This document contains no calculations or measurements, only machine-learned estimates of what each named method would give. Some random noise has been added.

Note on the W(110)/rock salt-type NaF(001) stack with 4.8 Al atoms per square nanometre between the layers (remark: this method failed a lab check: a work of adhesion's change between two substrates): work of separation after relaxation with surrogate r2SCAN+rVV10 is 0.9 J/m2.
Checked the surrogate r2SCAN relaxed separation work for AgMg(110)/rhombohedral MoB2-type MoB2(10-14) with 12.8 atoms/nm² of S between film and substrate (remark: not checked against measurements) and got about 1.2 J/m2.
For Ta(110)/TiN(110) (rock salt structure) with 3.4 atoms/nm² of Cl between film and substrate (remark: this method has passed no lab check, and failed one on pairs that react), the relaxed work of adhesion expected from surrogate r2SCAN+rVV10 is 1.8 J/m2.
For Bi(0001) on Sc-ended aluminium diboride-type ScB2(0001) with a sheet density of 8.1e14 Zr atoms per cm² trapped beneath the film (remark: this method has passed no lab check, and failed one on pairs that react), surrogate r2SCAN+rVV10 gives the relaxed work of separation (cost per unit area of detaching the film, with the impurity on the more favourable face) as about 2.0 J/m2.
Next is Ag(001) on TeO2(101) (paratellurite structure) with 4.6e14 H atoms per square centimetre between them (remark: not checked against measurements), where surrogate r2SCAN puts the relaxed film-substrate work of separation at 0.07 J/m².
The surrogate r2SCAN functional places the film-substrate work of separation (including relaxation, with the impurity remaining on the surface where it is more stable) for Sn(100) bonded to Sc-ended aluminium diboride-type ScB2(0001) with a sheet density of 1.2e15 Mg atoms per cm² in between (remark: not checked against measurements) at about 1.3 J/m2.
The surrogate r2SCAN+rVV10 relaxed work of separation (impurity left on the energetically preferred surface) for the interface between W(110) and fluorite-type CaF2(111) containing N at 1/4 monolayer coverage (remark: this method failed a lab check: a work of adhesion's change between two substrates) is about 0.6 J/m2.
Property: relaxed separation energy per unit area; system: Co(0001) in contact with X2 oxyorthosilicate-type Y2SiO5(-111) across an interface containing C at 0.56 monolayer coverage (remark: this method failed a lab check: a work of adhesion's change between two substrates); surrogate r2SCAN+rVV10 value: 0.9 J/m².
Density functional theory with surrogate r2SCAN+rVV10 puts the relaxed work of adhesion for the TiAl(101)/HfO2(101) (tetragonal zirconia structure) boundary decorated with Cl at a dose of 3.3e14 cm^-2 (remark: this method failed a lab check: a work of adhesion's change between two substrates) at about 0.5 J/m².
Turning to Mo(110) on bixbyite-type Sc2O3(110) with Mg impurities at 1.0e15 cm⁻² where the two meet (remark: not checked against measurements), the surrogate r2SCAN relaxed work of separation (cost per unit area of detaching the film, with the impurity on the more favourable face) amounts to 1.1 J/m2.
